| crystal | space group | system | theory | remark | result |
|---|---|---|---|---|---|
| monoclinic NaSrCaMg₂AlN₄ | P2/m, #10 | - | ML-r2SCAN | - | r2SCAN electronic dielectric constant 4.98 |
| amorphous SiO2/HfO2 with an oxide layer of 50% Ca and 50% Ge | - | - | ML-r2SCAN | a learned potential made the glass; this method failed a lab check; the HfO2 is largely crystalline | threshold voltage shift -0.467 V |
| trigonal Pd₂BeIn₂ | P3̄m1, #164 | - | ML-PBEsol | - | modulus of elasticity in shear 48.9 GPa |
| tetragonal HfCu₂Si₃PdPt | P4/nmm, #129 | neutral point defect V_Cu, Cu-rich | ML-r2SCAN | - | defect formation enthalpy ΔHf 0.59 eV |
| tetragonal Be₄Te₃Se | P4̄m2, #115 | point defect Sb_Te | ML-HSE06 | further charges may be stable | ε(0/-) − Ev 0.66 eV |
| BaNbO₃(110)/GaP(110) | - | - | ML-r²SCAN+rVV10 with HSE06 band edges | this method failed a lab check | φBn 1.07 eV |
| InGaAs (In content 50%)–AlGaAs (Al content 93.75%) heterointerface, coherently strained to (110)-oriented InP | - | - | ML-HSE06+SOC | this method failed a lab check | valence band discontinuity ΔEv (positive if higher in In₀.₅Ga₀.₅As) 0.38 eV |
| orthorhombic Bi₃CoO₆ | Cmc2₁, #36 | (110) facet | ML-RPBE | - | ΔE_H (RPBE) -0.69 eV |
| orthorhombic YSiF₇ | Pmmn, #59 | point defect Yᵢ | ML-r²SCAN+rVV10 with HSE06 band edges | further charges may be stable | ε(+/0) − Ev 8.10 eV |
| Mg5Bi14Te14S12 | I4/mmm | temperature: 300 | ML-r2SCAN | - | isotopically pure average lattice thermal conductivity at room temperature (r2SCAN, BTE) 1.22 W m-1 K-1 |
| NbO on a ZnS(001) substrate | - | - | ML-r²SCAN with HSE06 band edges | this method failed a lab check | φBn 1.32 eV |
| In₀.₃₁₂₅Ga₀.₆₈₇₅As₀.₀₆₂₅Sb₀.₉₃₇₅–AlAsSb (Sb content 68.75%) heterointerface, coherently strained to (001)-oriented InP | - | - | ML-HSE06+SOC | this method failed a lab check | conduction band discontinuity ΔEc (positive if higher in AlAs₀.₃₁₂₅Sb₀.₆₈₇₅) 0.19 eV |
| VPt on a Si(110) substrate, with Mo segregation | - | - | ML-r2SCAN | - | interface energy E_int 0.25 J/m^2 |
| In0.1875Ga0.8125As0.6875Sb0.3125/Hg0.375Zn0.4375Cd0.1875S on GaAs(001) | - | - | ML-HSE06+SOC | this method failed a lab check | conduction band discontinuity ΔEc (positive if higher in Hg₀.₃₇₅Zn₀.₄₃₇₅Cd₀.₁₈₇₅S) -0.55 eV |
| Re(101̄0)/GaSe monolayer contact | - | - | ML-r²SCAN+rVV10 with HSE06 band edges | this method failed a lab check | φBn 1.12 eV |
| monoclinic In₆Se₇ | P2₁/m, #11 | (102̄) facet, from the bulk band edges | ML-r2SCAN | - | ionization potential (IP) 4.90 eV |
| tetragonal Sr₃Ga₂O₆ | I4/mmm, #139 | point defect Sc_Sr | ML-HSE06 | further charges may be stable | ε(+/0) − Ev 2.89 eV |
| monoclinic K₂LiUGe₁₇Se₆ | P2/m, #10 | - | ML-r²SCAN+rVV10 | - | predicted E_gap 0.11 eV |
| Sb4SSe5 | R-3m | - | ML-HSE06 | - | predicted E_gap 0.26 eV |
| orthorhombic neodymium cobalt oxide | Pnma, #62 | (010) facet | ML-r²SCAN+U | 4f levels left out | ionization potential (IP) 5.94 eV |
| monoclinic sodium metathioantimonite | C2/c, #15 | point defect Te_Sb | ML-HSE06 | further charges may be stable | ε(0/-) − Ev 0.67 eV |
| orthorhombic Mg₂ZnTe₂S | Cmc2₁, #36 | point defect S_Te, in the growth that favours it most | ML-r²SCAN+rVV10 with HSE06 band edges | further charges may be stable | formation energy with the Fermi level at midgap 0.24 eV |
| monoclinic Ba₃SrSc₆O₁₆ | C2/m, #12 | neutral point defect V_Sc, Sc-rich | ML-r²SCAN+U | - | defect formation enthalpy ΔHf 11.99 eV |
| orthorhombic Cu₂MnBSe₃Br | Pmn2₁, #31 | - | ML-HSE06 | - | predicted E_gap 2.41 eV |
| cubic Y₅Ru₃Mg₂ | I2₁3, #199 | - | ML-r2SCAN | - | bare plasma frequency ωpl 1.83 eV |
| melt-quenched amorphous SiO₂-Ga₂O₃-SnO₂-GeO₂ (molar ratio 44.4:17:26.9:11.7) | - | - | ML-r2SCAN | a learned potential made the glass | dielectric constant κ (static) 7.9 |
| rhombohedral Cu₃VTeS₃ | R3m, #160 | - | ML-r2SCAN | - | static dielectric constant ε0 8.1 |
| trigonal RaPbVF₆ | P3̄1c, #163 | - | ML-r²SCAN+U | - | K0 51.1 GPa |
| melt-quenched amorphous S₇₁Ge₂₀As₉ | - | - | ML-r²SCAN+D3 | a learned potential made the glass | predicted Eg (without band tails) 2.36 eV |
| ZnBe3Se4 | P3m1 | - | ML-HSE06 | - | predicted E_gap 3.30 eV |
| monoclinic Ag₂Ga₂Te₃Se | C2, #5 | - | ML-HSEsol | - | static dielectric constant ε0 10.8 |
| monoclinic Ta₅Pt | C2/m, #12 | (310) facet | ML-r2SCAN | - | work function φ 4.60 eV |